Q: What does ML-PBEsol + spin-orbit coupling give for Pt5AlCs (P4/mmm)?
A: The bulk resistivity at room temperature is 36.8 μΩ-cm.

Task: estimate the ML-PBEsol result for Ti5AsS5 (C2/m).
Answer: bulk resistivity at room temperature 65 μΩ-cm

Q: What does ML-PBEsol + spin-orbit coupling give for Mo2Se (Cmcm)?
A: The bulk resistivity at room temperature is 51 μΩ-cm.

Q: What does ML-r2SCAN give for Y5In4Co4Pt2 (Fddd)?
A: The bulk resistivity at room temperature is 102 μΩ-cm.

Q: What does ML-r2SCAN give for LiGa6Co4Ni3 (I4/mmm)?
A: The bulk resistivity at room temperature is 10.2 μΩ-cm.

Q: What does ML-r2SCAN give for ScHf4Se8 (R-3m)?
A: The bulk resistivity at room temperature is 61 μΩ-cm.

Q: What does ML-PBEsol give for FeRu3 (P-6m2)?
A: The bulk resistivity at room temperature is 15.3 μΩ-cm.

Task: estimate the ML-r2SCAN result for Ca2Mg5Au5 (Fdd2).
Answer: bulk resistivity at room temperature 20.6 μΩ-cm

Task: estimate the ML-r2SCAN result for Sc4C2As (Cmcm).
Answer: bulk resistivity at room temperature 76 μΩ-cm

Task: estimate the ML-r2SCAN result for LaTi8Mn3Co3B9 (I4/mmm).
Answer: bulk resistivity at room temperature 51 μΩ-cm

Task: estimate the ML-PBEsol + spin-orbit coupling result for La8Sb5Te (I-4).
Answer: bulk resistivity at room temperature 162 μΩ-cm

Task: estimate the ML-r2SCAN result for Ti2SbAsN2 (P3m1).
Answer: bulk resistivity at room temperature 31.3 μΩ-cm

Q: What does ML-r2SCAN give for Sc2TiAl6 (P63/mmc)?
A: The bulk resistivity at room temperature is 25.8 μΩ-cm.

Task: estimate the ML-PBEsol result for ScFe2 (Fd-3m).
Answer: bulk resistivity at room temperature 20.3 μΩ-cm

Task: estimate the ML-PBEsol result for MnAl2 (P6222).
Answer: bulk resistivity at room temperature 65 μΩ-cm

Q: What does ML-PBEsol + spin-orbit coupling give for Hf2ZrN (Pnna)?
A: The bulk resistivity at room temperature is 54 μΩ-cm.

Q: What does ML-r2SCAN give for HfTl3 (Pm-3m)?
A: The bulk resistivity at room temperature is 27.9 μΩ-cm.

Task: estimate the ML-r2SCAN result for TbAl2Hg2 (P-3m1).
Answer: bulk resistivity at room temperature 18.4 μΩ-cm

Task: estimate the ML-PBEsol result for Hf5Si2C3 (C2).
Answer: bulk resistivity at room temperature 28.6 μΩ-cm

Task: estimate the ML-r2SCAN result for calcium digermanide (P-3m1).
Answer: bulk resistivity at room temperature 49 μΩ-cm

Q: What does ML-PBEsol give for ScPd5Zn2 (I4/mmm)?
A: The bulk resistivity at room temperature is 10.8 μΩ-cm.

Q: What does ML-PBEsol give for Cd2Sb3PIr4 (Pm)?
A: The bulk resistivity at room temperature is 40.4 μΩ-cm.

Task: estimate the ML-r2SCAN result for Pt4Si (P63/mmc).
Answer: bulk resistivity at room temperature 14.0 μΩ-cm

Task: estimate the ML-r2SCAN result for La11Sc4Al5Co2 (P4/mmm).
Answer: bulk resistivity at room temperature 154 μΩ-cm